Rough figures, taken from calculations and perturbed at random

{"formula": "wurtzite GaN", "case": "C substituting for N and an extra Ga atom between lattice sites on neighbouring sites", "xc": "approximate HSE06", "binding energy (positive if they attract) (between neutral defects) [eV]": 3.58}
{"formula": "diamond cubic Si", "sg": "Fd-3m", "case": "Sb occupying one Si site next to H at an interstitial site", "xc": "approximate HSE06", "binding energy for all-neutral constituents [eV]": 1.53}
{"formula": "monoclinic HfO2", "sg": "P21/c", "case": "Mg_Hf-Ta_Hf complex", "xc": "approximate HSE06", "binding energy of the complex formed via Mg_Hf(-2) + Ta_Hf(-1) → Mg_Hf–Ta_Hf(-3) [eV]": -0.36}
{"formula": "hexagonal La2O3", "case": "complex of Ge replacing a La atom and Y substituting for La", "xc": "approximate HSE06", "remark": "Ge_La–Y_La(-1) has rearranged away from the named sites; the host may rearrange around Ge_La–Y_La(-1)", "binding energy (positive if they attract) (Ge_La(-1) + Y_La(0) → Ge_La–Y_La(-1)) [eV]": 0.39}
{"formula": "wurtzite ZnO", "sg": "P63mc", "case": "1NN complex of the Al-on-Zn substitution with substitutional Na on the Zn site", "xc": "approximate HSE06", "remark": "a level of Na_Zn may be missing", "neutral binding energy [eV]": 3.3}
{"formula": "zinc-blende GaAs", "case": "one Zn atom in place of a host Ga atom adjacent to Ga at a site normally held by As", "xc": "approximate HSE06", "reaction energy gain for Ga_As(+1) + Zn_Ga(-1) → Ga_As–Zn_Ga(0) [eV]": 1.06}
{"formula": "α-quartz SiO2", "sg": "P3221", "case": "Ge on Si's site next to S on O's site", "xc": "approximate HSE06", "remark": "Ge_Si–S_O(+3) may not be converged; the host may rearrange around Ge_Si–S_O(+3); S_O(+2) may not be converged; the host may rearrange around S_O(+2)", "charge-conserving binding energy for Ge_Si(0) + S_O(+2) + h⁺ → Ge_Si–S_O(+3) [eV]": 1.44}
{"formula": "wurtzite AlN", "sg": "P63mc", "case": "complex of Ge at an Al site and Y on the Al site", "xc": "approximate HSE06", "remark": "the host may rearrange around Ge_Al–Y_Al(-2); some electrons of Ge_Al–Y_Al(-2) may be the host's own; a lower state of Ge_Al–Y_Al(-2) may be missing", "pair binding energy at total charge -2 [eV]": 0.54}
{"formula": "α-Al2O3", "case": "Cl occupying one O site with one La atom in place of a host Al atom as its nearest neighbour", "xc": "approximate HSE06", "binding energy for all-neutral constituents [eV]": 0.6}
{"formula": "germanium", "case": "Bi_Ge substitutional defect directly beside the In-on-Ge substitution", "xc": "approximate HSE06", "binding energy (positive if they attract) (Bi_Ge(+1) + In_Ge(-1) → Bi_Ge–In_Ge(0)) [eV]": 0.7}
{"formula": "β-Ga2O3", "case": "C on the O sublattice with Hf on the Ga sublattice as its nearest neighbour", "xc": "approximate HSE06", "remark": "the host may rearrange around C_O–Hf_Ga(+2)", "pair binding energy at total charge +2 [eV]": -0.37}
{"formula": "hafnon, HfSiO4", "case": "La in place of one Hf atom beside a F atom occupying an O site", "xc": "approximate HSE06", "binding energy when E_F lies at mid-gap [eV]": 1.06}
{"formula": "cubic Y2O3", "sg": "Ia-3", "case": "Zr occupying one Y site immediately neighbouring one Zr atom in place of a host Y atom", "xc": "approximate HSE06", "reaction energy gain for Zr_Y(-1) + Zr_Y(0) → Zr_Y–Zr_Y(-1) [eV]": 0.08}
{"formula": "monoclinic ZrO2", "sg": "P21/c", "case": "F substituting for O paired with substitutional Ti on the Zr sublattice", "xc": "approximate HSE06", "binding energy of the +1 complex [eV]": 0.03}
{"formula": "bixbyite In2O3", "case": "Sn on In's site next to W on In's site", "xc": "approximate HSE06", "binding energy for all-neutral constituents [eV]": -0.45}
{"formula": "rock-salt MgO", "case": "N substituting for O next to N in place of one O atom", "xc": "approximate HSE06", "remark": "N_O–N_O(+4) may not be converged", "binding energy (positive if they attract) (N_O(+1) + N_O(+3) → N_O–N_O(+4)) [eV]": 4.07}
{"formula": "4H-SiC", "case": "B_C-C_i pair", "xc": "approximate HSE06", "neutral complex dissociation energy [eV]": 2.99}
{"formula": "2H-WSe2", "case": "O substituting for Se next to Re at a W site", "xc": "approximate HSE06", "remark": "the donor level of Re_W is probably too deep", "binding energy (positive if they attract) (between neutral defects) [eV]": -0.03}
{"formula": "rutile GeO2", "case": "Si_Ge substitutional defect next to substitutional N on the O site", "xc": "approximate HSE06", "complex binding energy, N_O(-1) + Si_Ge(0) → N_O–Si_Ge(-1) [eV]": -0.49}
{"formula": "zinc-blende GaP", "case": "Si in place of one Ga atom next to a Si_Ga substitution", "xc": "approximate HSE06", "binding energy of the pair in charge state 0 [eV]": 0.73}
{"formula": "molybdenite (MoS2)", "sg": "P63/mmc", "case": "F on S's site next to F on S's site", "xc": "approximate HSE06", "defect-pair binding energy for F_S(-1) + F_S(0) → F_S–F_S(-1) [eV]": 0.57}
{"formula": "Hf0.5Zr0.5O2 in hafnia's polar orthorhombic form, with Hf and Zr in alternate (001) planes", "case": "nearest-neighbor pair of a Si_Hf substitution and a La_Zr substitution", "xc": "approximate HSE06", "complex binding energy, La_Zr(-1) + Si_Hf(+1) → La_Zr–Si_Hf(0) [eV]": 0.8}
{"formula": "sinoite (Si2N2O)", "case": "O on N's site next to interstitial H", "xc": "approximate HSE06", "remark": "the host may rearrange around O_N–H_i(-2)", "binding energy of the pair in charge state -2 [eV]": 0.73}
{"formula": "cubic AlAs", "case": "O on As's site next to a vacancy of As", "xc": "approximate HSE06", "remark": "the host may rearrange around O_As–v_As(0); O_As–v_As can rearrange into a lower defect", "neutral binding energy [eV]": 2.05}
{"formula": "C", "sg": "Fd-3m", "case": "nearest-neighbour pair of Si at a site normally held by C and the C vacancy", "xc": "approximate HSE06", "reaction energy gain for Si_C(0) + v_C(+1) → Si_C–v_C(+1) [eV]": 4.58}
{"formula": "cubic InP", "sg": "F-43m", "case": "nearest-neighbor pair of a V_P vacancy and silicon on the indium site", "xc": "approximate HSE06", "pair binding energy (Si_In(+1) + v_P(0) → Si_In–v_P(+1)) [eV]": -0.07}
{"formula": "β-Si3N4", "case": "Mg-on-Si substitution as a nearest neighbour of B occupying one Si site", "xc": "approximate HSE06", "defect-pair binding energy for B_Si(-1) + Mg_Si(-2) → B_Si–Mg_Si(-3) [eV]": -1}